# Values estimated by a neural network for real and hypothetical materials

PdZn contact on CdZnTe2(001); ML-r2SCAN meta-GGA; interfacial energy per unit area (γ_int): 0.9 J/m²
Ir2Si contact on gallium nitride (10-10); ML-r2SCAN meta-GGA; interfacial energy per unit area (γ_int): 1.4 J/m²